Within ML-r2SCAN+rVV10, a (111)-oriented tetragonal Zr₅CrSi₄ surface [No. 83] is found to have an electron work function of 4.08 eV.

Within ML-HSE06+SOC, a GaP/In₀.₃₇₅Al₀.₁₂₅Ga₀.₅P heterostructure grown on GaAs(110) (remark: this method failed a lab check) is found to have a valence-band offset (GaP minus In₀.₃₇₅Al₀.₁₂₅Ga₀.₅P) of 0.18 eV.

Within ML-HSE06+SOC, a Zn₀.₅₆₂₅Cd₀.₄₃₇₅S₀.₂₅Te₀.₇₅/In₀.₆₂₅Al₀.₃₇₅P₀.₅Sb₀.₅ heterostructure grown on ZnTe(001) (remark: this method failed a lab check) is found to have a conduction-band offset (In₀.₆₂₅Al₀.₃₇₅P₀.₅Sb₀.₅ minus Zn₀.₅₆₂₅Cd₀.₄₃₇₅S₀.₂₅Te₀.₇₅) of 0.08 eV.

An oxygen monovacancy (V_{O}) in hexagonal BaZn(CO₃)F₂ [No. 176] (at the chemical potential limit most favorable to the defect) was studied in ML-r2SCAN with HSE06 band edges (remark: further charges may be stable), where its defect formation energy E^f for a mid-gap Fermi level equals 2.15 eV.

Within ML-r2SCAN, Na3Y3W2O12 [Ia-3d] is found to have a ΔEf of -2.92 eV/atom.

trigonal NiGa₂Te₄ [No. 164] was studied in ML-r2SCAN+rVV10, where its predicted bandgap equals 0.28 eV.

Within ML-r2SCAN, crystalline Sr on top of Al₂O₃, with 2 interfacial O atoms per nm² (remark: a learned potential made the glass) is found to have an unrelaxed Wad of 2.68 J/m².

a (101̄1)-oriented rhombohedral RbMo₆Pd₆Se₁₆ surface [No. 148] was studied in ML-r2SCAN, where its r²SCAN adsorption energy of O equals 1.05 eV.

Within ML-r2SCAN+U, BiNi2InO6 [R3] (at 300 K) is found to have an isotopically pure κph of 10.8 W/m·K.

orthorhombic Sr₁₈NiCd₆Ge₂O₃₆ [No. 69] was studied in ML-r2SCAN, where its compression modulus equals 101 GPa.

Within ML-r2SCAN+rVV10, Cu and Ag on each other's sites in Cu3AgP8 [Pc] (charge: 0) is found to have a close anti-site pair energy of 0.21 eV.

Cr4Au2O [Cmce] was studied in ML-HSE06, where its predicted bandgap equals 0.00 eV.

orthorhombic IrNiCoAl₅ [No. 44] was studied in ML-r2SCAN, where its compression modulus equals 156 GPa.

Magnesium vacancy hopping in orthorhombic Mg₂Bi₂O₅ [No. 62] (ion charge: 2, path: the easiest) was studied in ML-r2SCAN on a learned potential's paths, where its Em equals 1.69 eV.

A substitutional erbium impurity at the magnesium site (Er_{Mg}) in tetragonal ordered Mg₀.₂Cd₀.₈S [No. 82] was studied in ML-r2SCAN+rVV10 with HSE06 band edges (remark: further charges may be stable; 4f levels left out), where its E(+/0) - E_VBM equals 2.54 eV.

The (Al_Ti + Ti_Al) defect complex in orthorhombic TiAl₂ [No. 63] (charge: 0) was studied in ML-r2SCAN, where its close anti-site pair energy equals 1.75 eV.

a (321)-oriented cubic ScZr₂C₂ surface [No. 229] was studied in ML-r2SCAN+rVV10, where its electron work function equals 3.14 eV.

Within ML-r2SCAN+rVV10, a (001)-oriented orthorhombic Pr₂USe₅ surface [No. 62] is found to have a γ_surf of 0.71 J/m².

monoclinic In₃₁PTe₃₂O₁₆ [No. 8] was studied in ML-HSEsol, where its predicted bandgap equals 1.21 eV.

Within ML-r2SCAN, the (100) surface of Zn2ZrMo4N8 [P2/m] is found to have a γ_surf of 1.91 J/m².

Within ML-HSE06, interstitial Ca in SrCa2S3 [P-3m1] (remark: further charges may be stable) is found to have an E(+/0) - E_VBM of 3.37 eV.

Within ML-r2SCAN+U, triclinic Ti₁₉O₃₀ [No. 1] is found to have a valence-band hole effective mass of 19.9 m_0.

Within ML-r2SCAN, the (10-11) surface of Cs6PtGe2 [R-3m] is found to have a γ_surf of 0.13 J/m².

Within ML-r2SCAN, Fe₀.₅₃Zr₀.₂₄B₀.₂₃ amorphous alloy (remark: a learned potential made the glass; the modulus is about 15% above a fully relaxed glass's) is found to have an elastic modulus of 140 GPa.

A substitutional germanium impurity at the selenium site (Ge_{Se}) in monoclinic ordered ZnTe₀.₅Se₀.₅ [No. 8] (at the chemical potential limit most favorable to the defect) was studied in ML-r2SCAN+rVV10 with HSE06 band edges (remark: further charges may be stable), where its defect formation energy E^f for a mid-gap Fermi level equals 1.70 eV.

Within ML-r2SCAN, monoclinic Sr₂GaSiP [No. 11] is found to have an average LTC at room temperature excluding isotope scattering, from r2SCAN Boltzmann transport calculations of 2.90 W/m·K.

Tc2B2As4O13 [Pba2] was studied in ML-HSE06, where its low-frequency dielectric constant equals 6.44.

Within ML-r2SCAN, the (Pd_Cu + Cu_Pd) defect complex in tetragonal CuPd₂ [No. 139] (charge: 0) is found to have a close anti-site pair energy of 0.42 eV.

Within ML-r2SCAN, tetragonal Rb₂CaCdF₆ [No. 87] is found to have a low-frequency dielectric constant of 9.2.

Within ML-r2SCAN, LiCa3Y6Al3Pb3 [I4/mmm] is found to have an average linear thermal expansion coefficient at room temperature of 13.6 10⁻⁶/K.

Within ML-r2SCAN+rVV10, amorphous Ni86Sc14 oxide (remark: a learned potential made the glass) is found to have an elastic modulus of 110 GPa.

Within ML-r2SCAN+rVV10, the Co(101̄0)/PdSe₂ monolayer junction is found to have a work per unit area to rigidly separate the interface of 3.57 J/m².